Surrogate-model predictions for real and hypothetical materials.

Task: estimate the ML-r2SCAN+U result for a neutral vacancy on the hafnium sublattice (V_Hf) in Hf6Te13 (space group C2/m) (Hf-rich).
Answer: ΔM_net 0.00 Bohr magnetons

Task: estimate the ML-r²SCAN result for a neutral vacancy on the fluorine sublattice (V_F) in MgZnNiF6 (space group P-31c) (F-rich).
Answer: ΔM_net 0.97 Bohr magnetons

Task: estimate the ML-r²SCAN result for a neutral Sn vacancy in Ca2SnO4 (space group Pbam) (Sn-rich).
Answer: ΔM_net 0.02 Bohr magnetons

Q: What does ML-r²SCAN give for a neutral vacancy on the selenium sublattice (V_Se) in Na2FeGeSe4 (space group P-1) (Se-rich)?
A: The ΔM_net is 0.00 Bohr magnetons.

Task: estimate the ML-r2SCAN+U result for a neutral vacancy on the oxygen sublattice (V_O) in Lu2BP3O12 (space group P63/m) (O-rich).
Answer: ΔM_net 0.00 Bohr magnetons

Task: estimate the ML-r2SCAN+rVV10 result for a neutral vacancy on the fluorine sublattice (V_F) in GeF4 (space group I4/mmm) (F-rich).
Answer: ΔM_net 0.97 Bohr magnetons

Task: estimate the ML-r²SCAN result for a neutral vacancy on the boron sublattice (V_B) in NbB (space group Cmcm) (B-rich).
Answer: ΔM_net 0.00 Bohr magnetons

Q: What does ML-r²SCAN give for a neutral vacancy on the oxygen sublattice (V_O) in MoO3 (space group P4/ncc) (O-rich)?
A: The ΔM_net is 0.05 Bohr magnetons.

Q: What does ML-r²SCAN give for a neutral vacancy on the boron sublattice (V_B) in Ag21P2B6 (space group Fm-3m) (B-rich)?
A: The ΔM_net is 0.01 Bohr magnetons.

Q: What does ML-r²SCAN give for a neutral S vacancy in CaCuSF (space group P4/nmm) (S-rich)?
A: The ΔM_net is -0.01 Bohr magnetons.

Task: estimate the ML-r²SCAN result for a neutral vacancy on the silicon sublattice (V_Si) in Au3Cu4Si4 (space group Immm) (Si-rich).
Answer: ΔM_net 0.00 Bohr magnetons

Task: estimate the ML-r²SCAN result for a neutral vacancy on the manganese sublattice (v_Mn) in Ta3MnNbV3 (space group P4/mbm) (Mn-rich).
Answer: ΔM_net 0.02 Bohr magnetons

Task: estimate the ML-r²SCAN result for a neutral vacancy on the sulfur sublattice (V_S) in Mo3S (space group I-42m) (S-rich).
Answer: ΔM_net 0.00 Bohr magnetons

Q: What does ML-r²SCAN give for a neutral vacancy on the oxygen sublattice (v_O) in TmVO4 (space group Cmcm) (O-rich) (remark: 4f moments left out)?
A: The ΔM_net is 0.05 Bohr magnetons.

Q: What does ML-r2SCAN+rVV10 give for a neutral vacancy on the sulfur sublattice (V_S) in GeTeS (space group P63mc) (S-rich)?
A: The ΔM_net is -0.01 Bohr magnetons.

Task: estimate the ML-r²SCAN result for a neutral Pt vacancy in Nb7Fe5Pd4Pt6 (space group P4/nmm) (Pt-rich).
Answer: ΔM_net 0.02 Bohr magnetons